# Machine-learning estimates for possibly hypothetical materials

Q: What does ML-r2SCAN+rVV10 give for Bi2Te3 monolayer supported on Sb(01-12)?
A: The unrelaxed work of separation is 0.3 J/m².